Machine-learning estimates, not calculations

ML-HSE06 predicts that Se on Si's site next to Zn on C's site in 4H-SiC (remark: shallow levels aren't counted) has a transition level below conduction band (0/-1) of 0.16 eV.

estimated HSE06 predicts that substitutional Ti on the Hf site as a nearest neighbour of an interstitial Mn atom in hafnon, HfSiO4 (remark: shallow levels aren't counted) has an energy of the +2/+1 transition above the valence band top of 2.53 eV.

ML-HSE06 gives a complex of Zn occupying one Ge site and Mg on the Ge sublattice at nearest-neighbour separation in argutite (GeO2) a binding energy (positive if they attract) (Mg_Ge(0) + Zn_Ge(0) → Mg_Ge–Zn_Ge(0)) of 1.2 eV.

ML-HSE06 gives Te occupying one O site next to the Si_i defect in low quartz (SiO2) a binding energy (positive if they attract) (between neutral defects) of 1.42 eV.

ML-estimated HSE06 predicts that Mo on Hf's site next to a vacancy of O in monoclinic HfO2 (remark: shallow levels aren't counted) has a (+4/+3) level measured from the valence band maximum of 1.99 eV.

surrogate HSE06 gives substitutional Cd on the Al sublattice next to Se replacing a N atom in w-AlN a binding energy of the neutral pair of 5.2 eV.

estimated HSE06 gives Ti migration by the interstitial mechanism in ZnO (space group P63mc) (wurtzite, charge +4) an energy barrier for diffusion (excluding formation) of 1.53 eV.

estimated HSE06 predicts that the Ca_Al-Zr_Al pair in θ-Al2O3 has a binding energy (positive if they attract) (Fermi level at the conduction band's bottom) of -0.17 eV.

estimated HSE06 gives a single Te atom replacing Ge and Sn occupying one Ge site side by side in diamond-cubic Ge (space group Fd-3m) a binding energy of the neutral pair of 0.06 eV.

ML-predicted HSE06 predicts that Hf on Zr's site next to Li on Zr's site in monoclinic ZrO2 (space group P21/c) (remark: shallow levels aren't counted) has a 0/-1 ionization level above the VBM of 1.08 eV.

ML-predicted HSE06 predicts that As in place of one O atom next to a Cr interstitial in HfZrO4 (space group Pc) (an ordered alloy) has an energy gain upon As_O(+1) + Cr_i(+2) → As_O–Cr_i(+3) of 0.82 eV.

ML-estimated HSE06 predicts that an extra, interstitial fluorine atom paired with a hydrogen interstitial in MgO (space group Fm-3m) (remark: shallow levels aren't counted) has a transition level above valence band (+1/0) of 0.47 eV.

surrogate HSE06 gives the first-neighbour pair formed by an interstitial C atom and a single Mg atom replacing Ga in cubic GaAs a binding energy in the neutral charge state of 1.03 eV.

estimated HSE06 predicts that the 1NN complex of an interstitial H atom with a single Ca atom replacing Al in zinc-blende AlAs has a binding energy (positive if they attract) (between neutral defects) of 2.32 eV.

ML-estimated HSE06 gives a vacancy on the S sublattice adjacent to Ca at a site normally held by Mo in molybdenite (MoS2) (space group P63/mmc) an association energy for Ca_Mo(0) + v_S(0) → Ca_Mo–v_S(0) of 1.46 eV.

surrogate HSE06 gives the As_C–V_C complex in the 0 charge state in C (diamond-cubic) a rate-limiting migration barrier of 8.63 eV.